A machine-learned model estimated all of the following values to approximate the stated functional; they are not calculations or measurements. Some random noise has been added.

The ML-estimated r2SCAN number for the bulk-to-interface segregation energy of SrGe on Si(110) with the B interstitial at the interface (remark: an idealized interface) is -3.1 eV.
For the NiP3 (relaxed from COD 1526484)/Si(110) heterointerface hosting Pt at an interstitial site (remark: an idealized interface), the segregation energy (minimum dopant energy over interface sites minus its energy within the semiconductor) at the ML-estimated r2SCAN level of theory is -1.4 eV.
For the Ti interstitial at the interface that SiGe(110) forms with Mn5Ge3 (remark: an idealized interface), the interface segregation energy (referenced to the dopant inside the semiconductor, negative if the best interface site attracts it) at the ML-estimated r2SCAN level of theory is -2.29 eV.
When an interstitial Al atom at the junction of amorphous Ca0.8Ge0.2O1.2 and SiGe(001) (remark: an idealized interface; a learned potential made the glass) is treated with ML-estimated r2SCAN, the dopant segregation energy is -3.3 eV.
Entry for the ZrSi (FeB type)/Si(110) interface with an interstitial Co atom (remark: an idealized interface): ML-estimated r2SCAN interface segregation energy (lowest-energy interface site minus semiconductor bulk site) = about -2.6 eV.
In the ML-estimated r2SCAN description of Ta2Si on SiGe(001) with the Mg_Si substitutional defect at the interface (remark: an idealized interface), the interface segregation energy (referenced to the dopant inside the semiconductor, negative if the best interface site attracts it) is -1.5 eV.
The ML-estimated r2SCAN energy of segregation (dopant at the optimal interface site minus dopant in the semiconductor) for an extra Pd atom between lattice sites at an interface site in the amorphous Ga2O3/Ge(001) stack (remark: an idealized interface; a learned potential made the glass) is 0.0 eV.
What does ML-estimated r2SCAN give for the interfacial dopant segregation energy of Al at a site normally held by Si at the PtSn/Si(111) interface (remark: an idealized interface)? -1.6 eV.
